According to ML-r2SCAN+rVV10, a film of Cu2ZnGeS4 (001) on Ba3As2O8 (01-12) (remark: this method failed a lab check) has a work of separation of 0.62 J m-2.
According to ML-r2SCAN+rVV10, a film of Cu3TaSe4 (100) on MgCN2 (01-12) (remark: this method failed a lab check) has a work of separation of 0.57 J m-2.
At the ML-r2SCAN+rVV10 level, P42/mnm TiO2(100) on I-42d AgInTe2(001) (remark: this method failed a lab check) shows a work of separation of 0.30 J m-2.
According to ML-r2SCAN+rVV10, a film of ZrMo2O8 (11-1) on Sc2O3 (100) (remark: this method failed a lab check) has a work of separation of 1.60 J m-2.
At the ML-r2SCAN+rVV10 level, Pm-3m Ca3SnO(110) on Cmc21 Si2N2O(100), fit 3 (remark: this method failed a lab check) shows a work of separation of 2.64 J m-2.
At the ML-r2SCAN+rVV10 level, a film of hexagonal NbN (10-11) on hexagonal MoTe2 (0001) (remark: this method failed a lab check) shows a work of separation of 1.53 J m-2.
According to ML-r2SCAN+rVV10, P63mc MoN(11-20) on R-3m RbSmS2(10-14) (remark: this method failed a lab check) has a work of separation of 1.30 J m-2.
According to ML-r2SCAN+rVV10, P-31m CdAs2O6(10-11) on F-43m ZnSe(110) (remark: this method failed a lab check) has a work of separation of 0.57 J m-2.
At the ML-r2SCAN+rVV10 level, P-3m1 SnS2(0001) on Cmc21 Al4CO4(010) (remark: this method failed a lab check) shows a work of separation of 0.28 J m-2.
According to ML-r2SCAN+rVV10, I4/mmm In(001) on P-4m2 MgZnTe2(112) [zincblende (110)], fit 2 (remark: this method failed a lab check) has a work of separation of 0.40 J m-2.
According to ML-r2SCAN+rVV10, Fm-3m VN(100) on Ia-3 Dy2O3(110) (remark: this method failed a lab check) has a work of separation of 1.20 J m-2.
At the ML-r2SCAN+rVV10 level, P4/nmm ZrS(001) on P4/nmm BiOF(001) (remark: this method failed a lab check) shows a work of separation of 0.62 J m-2.
According to ML-r2SCAN+rVV10, a film of ZrSiSe (001) on W2C (010) (remark: this method failed a lab check) has a work of separation of 1.72 J m-2.
At the ML-r2SCAN+rVV10 level, a film of NaBr (100) on Mo2N (001) (remark: this method failed a lab check) shows a work of separation of 0.69 J m-2.
At the ML-r2SCAN+rVV10 level, a film of PaAs2 (001) on PtSn (10-10) (remark: this method failed a lab check) shows a work of separation of 1.25 J m-2.
At the ML-r2SCAN+rVV10 level, a film of ScAlO3 (100) on CuAlTe2 (110) (remark: this method failed a lab check) shows a work of separation of 0.87 J m-2.
At the ML-r2SCAN+rVV10 level, a film of ScTe (10-11) on Cu3TaSe4 (110) (remark: this method failed a lab check) shows a work of separation of 1.28 J m-2.
At the ML-r2SCAN+rVV10 level, a film of KNiF3 (100) on RbErO2 (0001) (remark: this method failed a lab check) shows a work of separation of 0.43 J m-2.
According to ML-r2SCAN+rVV10, a film of ScVO4 (100) on Ga2Te5 (100), fit 2 (remark: this method failed a lab check) has a work of separation of 0.26 J m-2.
At the ML-r2SCAN+rVV10 level, a film of Rh (100) on RuSb2 (101) (remark: this method failed a lab check) shows a work of separation of 3.77 J m-2.
At the ML-r2SCAN+rVV10 level, a film of TiN (100) on CuCrO2 (01-12) (remark: this method failed a lab check) shows a work of separation of 1.64 J m-2.
According to ML-r2SCAN+rVV10, a film of LiF (100) on CaIn2P2 (0001) (remark: this method failed a lab check) has a work of separation of 0.25 J m-2.
At the ML-r2SCAN+rVV10 level, F-43m ZnS(100) on P63mc CdS(11-20) (remark: this method failed a lab check) shows a work of separation of 0.82 J m-2.
According to ML-r2SCAN+rVV10, Pnma Sn2S3(101) on I-42d CuGaS2(101) (remark: this method failed a lab check) has a work of separation of 0.39 J m-2.
According to ML-r2SCAN+rVV10, a film of Ge2As2Te5 (0001) on LiPb (01-12) (remark: this method failed a lab check) has a work of separation of 0.54 J m-2.
According to ML-r2SCAN+rVV10, a film of ScAl3 (111) on CaZn2As2 (0001) (remark: this method failed a lab check) has a work of separation of 1.20 J m-2.
According to ML-r2SCAN+rVV10, Im-3m Na(110) on I-42d AgGaSe2(101) (remark: this method failed a lab check) has a work of separation of 1.06 J m-2.
According to ML-r2SCAN+rVV10, a film of Pt2Si3 (0001) on TaC (100) (remark: this method failed a lab check) has a work of separation of 2.26 J m-2.
According to ML-r2SCAN+rVV10, a film of RuSi (110) on InGaP2 (100) [zincblende (110)] (remark: this method failed a lab check) has a work of separation of 2.00 J m-2.
At the ML-r2SCAN+rVV10 level, P-6m2 NbN(10-10) on P63/mmc Na3Sb(10-11) (remark: this method failed a lab check) shows a work of separation of 0.82 J m-2.
At the ML-r2SCAN+rVV10 level, a film of SrHg (100) on IrF3 (10-11) (remark: this method failed a lab check) shows a work of separation of 3.78 J m-2.
At the ML-r2SCAN+rVV10 level, P63/mmc MnAs(10-10) on P21/c TaON(100) (remark: this method failed a lab check) shows a work of separation of 0.83 J m-2.